Learned estimates of DFT results for possibly hypothetical materials

| compound | method | remark | barrier height Φ$_{Bn}$ [eV] |
|---|---|---|---|
| Al(111) on a KMgF$_3$(100) substrate | ML-r²SCAN+rVV10 with HSE06 band edges | this method failed a lab check | 3.6 |
| In(110) on a MgAl$_2$O$_4$(111) substrate | ML-r²SCAN+rVV10 with HSE06 band edges | this method failed a lab check | 3.1 |